{"formula": "cesium ditungstate", "sg": "C2/m", "xc": "ML-r²SCAN shifted to the HSE06 gap with spin–orbit coupling", "estimated absorption edge offset above Eg [eV]": 0.09}
{"formula": "ordered In₂.₅Ga₂.₅AgS₈", "sg": "C2", "xc": "ML-r²SCAN+rVV10 shifted to the HSE06 gap", "estimated absorption edge offset above Eg [eV]": 0.29}
{"formula": "Ca₂PuO₅", "sg": "C2/c", "xc": "ML-r²SCAN shifted to the HSE06 gap", "estimated absorption edge offset above Eg [eV]": 0.14}
{"formula": "Na6Zn4Cd2Te3Se18", "sg": "P-1", "xc": "ML-r²SCAN shifted to the HSE06 gap", "estimated absorption edge offset above Eg [eV]": 0.14}
{"formula": "BiCaO₃", "sg": "R3", "xc": "ML-r²SCAN shifted to the HSE06 gap", "estimated absorption edge offset above Eg [eV]": 0.20}
{"formula": "strontium yttrium tantalate", "sg": "Pn3̄", "xc": "ML-r²SCAN shifted to the HSE06 gap", "estimated absorption edge offset above Eg [eV]": 0.23}
{"formula": "CrPaZrO₆", "sg": "P3̄1c", "xc": "ML-r²SCAN+U shifted to the HSE06 gap", "estimated absorption edge offset above Eg [eV]": 0.16}
{"formula": "K₂NaScBr₆", "sg": "Fm3̄m", "xc": "ML-r²SCAN+rVV10 shifted to the HSE06 gap", "estimated absorption edge offset above Eg [eV]": 0.12}